Properties predicted by machine learning for possibly hypothetical materials:

amorphous Cu74Al26 oxide by ML-r²SCAN (remark: a learned potential made the glass) -> static relative permittivity 11.8
cubic CdSe (cadmium(II) selenide) (space group F-43m), interstitial Li atom (Li(i)) by an ML model of the study of a defect (r2SCAN, against HSE06's band edges) (remark: further charges may be stable) -> E_f(defect) at EF = (EV + EC)/2 for the most favorable chemical potentials -0.37 eV
SrTe2 (space group C2/c) by ML-r²SCAN -> formation energy from the elements -1.29 eV per atom
triclinic K2Rb5Tl2Cd2F13 (space group P-1) by ML-HSE06 -> clamped-ion dielectric permittivity ε(∞) 2.33
P15La14.6Hf3.7O66.7 glass by ML-r2SCAN with HSE06's shift (remark: a learned potential made the glass; this method failed a lab check) -> estimated Tauc bandgap Eg 6.37 eV
LaPt2InSi (space group P4/nmm), (100) surface by ML-r²SCAN -> electron work function 3.91 eV
amorphous Ho0.9Ga0.1O1.5 on 4H-SiC by ML-r2SCAN with hybrid band edges (remark: a learned potential made the glass; this method failed a lab check; 4f levels left out) -> conduction band offset (CBO, the insulator relative to the semiconductor) -0.18 eV
trigonal NbSeS (space group P321) by ML-r²SCAN -> formation energy from the elements -1.11 eV per atom
hexagonal Hf6PtMg2 (space group P-62m) by ML-r²SCAN -> ωp 3.14 eV
amorphous SiO2–HfO2 dielectric stack whose Dy–Y–O interlayer contains 3.6×10¹⁴ cations per square centimetre (50% Dy and 50% Y) by ML-r²SCAN (remark: a learned potential made the glass; this method failed a lab check; the HfO2 is largely crystalline) -> threshold voltage shift ΔVth -0.390 V
crystalline Ta3ZrC4/HfO2 by ML-r²SCAN (remark: a learned potential made the glass; this method failed a lab check) -> Φm,eff 3.89 eV
orthorhombic Cs2Li2CuInS4 (space group Ibam) by ML-HSE06 -> estimated band gap Eg 3.09 eV
R-3m RbNdS2(10-11) on Pm-3m BaSnO3(100) by ML-r2SCAN+rVV10 (remark: this method failed a lab check) -> W_sep 0.88 J/m²
SnSe2 monolayer supported on NbS2 by ML-r2SCAN+rVV10 -> energy per unit area to separate the interface into unrelaxed slabs 0.27 J/m²
monoclinic Th10Ga2Ni2Sn3Os3 (space group P2/m) by ML-r2SCAN+rVV10 -> estimated band gap Eg 0.00 eV
Cd0.125Mg0.875Te/CdSe0.3125Te0.6875 on CdTe(001) by ML-HSE06 with spin–orbit coupling (remark: this method failed a lab check) -> valence band offset of the first layer with respect to the second layer -0.45 eV
junction between In0.125Al0.875As0.8125Sb0.1875 and In0.75Ga0.25P, pseudomorphic on In0.75Ga0.25P(001) by ML-HSE06 with spin–orbit coupling (remark: this method failed a lab check) -> valence band offset of the first layer with respect to the second layer 0.28 eV
P-3m1 Ag2F(10-10) on Pnma SrSnO3(010) by ML-r2SCAN+rVV10 with HSE06 band edges (remark: this method failed a lab check) -> electron barrier height 1.32 eV
ScYO3 gate dielectric on MoS2 monolayer by ML-r2SCAN with hybrid band edges (remark: a learned potential made the glass; this method failed a lab check) -> conduction band offset (CBO, the insulator relative to the semiconductor) 3.32 eV
orthorhombic La4DyAl3Sn6Pt3 (space group Amm2) by ML-r²SCAN -> ωp 2.95 eV
hexagonal Nd3AgGeSe7 (space group P63) by ML-r²SCAN -> incompressibility 57 GPa
SiO2 (space group I-42d), S on O's site by ML-HSE06 (remark: further charges may be stable) -> (+1/0) thermodynamic transition level above the valence band edge 1.36 eV
amorphous Si69Te24Mg7 oxide by ML-r2SCAN+rVV10 (remark: a learned potential made the glass) -> density ρ 3.20 g/cm³
NaMn2Pt (space group I4/mmm), (114) surface by ML-r²SCAN -> electron work function 3.20 eV